{"compound": "ordered Ga0.5Al0.5As(011)", "space_group": "Pmc2_1", "method": "ML-DFT-r2SCAN", "r2SCAN-calculated hydrogen adsorption energy ΔE_H [eV]": 0.6}
{"compound": "intermetallic YIrZn2(101)", "space_group": "Pnma", "method": "an ML model of the study of adsorption in HSE06+D4 (starting from r2SCAN's structures)", "adsorption energy of hydrogen from HSE06 with the D4 dispersion correction [eV]": -0.8}
{"compound": "VMoNi6", "space_group": "Pmm2", "system": "(010) surface", "method": "ML-RPBE", "DFT-RPBE adsorption energy E_ads of H [eV]": -0.6}
{"compound": "intermetallic La2Co2Sn(112)", "space_group": "C2/c", "method": "an ML model of the study of adsorption in HSE06 (starting from r2SCAN's structures)", "ΔE_H* (HSE06) [eV]": -0.9}
{"compound": "CrAgAl2", "space_group": "Pm", "system": "(011) surface", "method": "ML-BEEF-vdW, on RPBE's structures", "BEEF-vdW chlorine adsorption energy E_ads [eV]": -1.4}
{"compound": "Mg2Rh3Te", "space_group": "P-3m1", "system": "(10-10) surface", "method": "ML-RPBE", "DFT-RPBE adsorption energy E_ads of N [eV]": 0.4}
{"compound": "silver bismuth aluminum oxide (Ag2BiAlO4)", "space_group": "P-3m1", "system": "(10-10) surface", "method": "an ML model of the study of adsorption in HSE06 (starting from r2SCAN's structures)", "ΔE_H* (HSE06) [eV]": 0.0}
{"compound": "lithium palladium telluride (Li3Pd4Te)", "space_group": "I4/mmm", "system": "(001) surface", "method": "ML-RPBE", "energy of adsorption of CH3 (GGA-RPBE) [eV]": 1.0}
{"compound": "beryllium niobium oxide (Be4Nb2O9)", "space_group": "P-3c1", "system": "(10-11) surface", "method": "an ML model of the study of adsorption in HSE06+D4 (starting from r2SCAN's structures)", "adsorption energy of hydrogen from HSE06 with the D4 dispersion correction [eV]": 0.4}
{"compound": "intermetallic ZrGa2Co3(110)", "space_group": "P4/mmm", "method": "ML-RPBE", "DFT-RPBE adsorption energy E_ads of H [eV]": -0.7}
{"compound": "magnesium mercury sulfide (MgHg2S3)", "space_group": "Ama2", "system": "(100) surface", "method": "ML-RPBE", "energy of adsorption of HCOO (GGA-RPBE) [eV]": 0.3}
{"compound": "CdGa2I2Br2", "space_group": "C2/m", "system": "(201) surface", "method": "an ML model of the study of adsorption in HSE06 (starting from r2SCAN's structures)", "ΔE_N* (HSE06) [eV]": 2.2}
{"compound": "chromium cobalt arsenide (CrCoAs2)", "space_group": "Pmn2_1", "system": "(110) surface", "method": "ML-RPBE", "DFT-RPBE adsorption energy E_ads of O [eV]": 0.2}
{"compound": "chromium niobium telluride (CrNb4Te8)", "space_group": "P6_3/mmc", "system": "(0001) surface", "method": "ML-RPBE", "energy of adsorption of CO (GGA-RPBE) [eV]": -1.2}
{"compound": "francium uranium telluride (FrUTe2)", "space_group": "P6_3/mmc", "system": "(10-11) surface", "method": "ML-RPBE", "DFT-RPBE adsorption energy E_ads of N [eV]": -0.4}
{"compound": "In4SnSb2", "space_group": "I-42d", "system": "(211) surface", "method": "ML-RPBE", "DFT-RPBE adsorption energy E_ads of N [eV]": 1.2}
{"compound": "CsNdSe2", "space_group": "R-3m", "system": "(10-14) surface", "method": "ML-RPBE", "DFT-RPBE adsorption energy E_ads of N [eV]": 2.0}
{"compound": "Ti2FeSi2", "space_group": "C2/m", "system": "(20-1) surface", "method": "ML-DFT-r2SCAN", "r2SCAN-calculated adsorption energy E_ads for COOH [eV]": -1.8}
{"compound": "Y6Al3O", "space_group": "Cmc21", "system": "(100) surface", "method": "an ML model of the study of adsorption in HSE06 (starting from r2SCAN's structures)", "ΔE_H* (HSE06) [eV]": -1.1}
{"compound": "DyIrGa3", "space_group": "Pnma", "system": "(101) surface", "method": "ML-DFT-r2SCAN", "r2SCAN-calculated adsorption energy E_ads for H2O [eV]": -0.8}
{"compound": "LaBi3S6", "space_group": "P21/m", "system": "(20-1) surface", "method": "an ML model of the study of adsorption in HSE06+D4 (starting from r2SCAN+rVV10's structures)", "adsorption energy E_ads of CO calculated using HSE06 with the D4 dispersion correction [eV]": -0.2}
{"compound": "indium ruthenium fluoride (InRuF7)", "space_group": "P2_1/c", "system": "(100) surface", "method": "an ML model of the study of adsorption in HSE06+D4 (starting from r2SCAN+rVV10's structures)", "adsorption energy of hydrogen from HSE06 with the D4 dispersion correction [eV]": -0.8}
{"compound": "LaPr2Cd5NiGe2Ir(110)", "space_group": "Pmm2", "method": "an ML model of the study of adsorption in HSE06 (starting from r2SCAN's structures)", "ΔE_H* (HSE06) [eV]": -0.7}
{"compound": "GaHg2AlTe4", "space_group": "Pmn21", "system": "(110) surface", "method": "an ML model of the study of adsorption in HSE06 (starting from r2SCAN's structures)", "adsorption energy E_ads of CO calculated with the HSE06 hybrid functional [eV]": -0.2}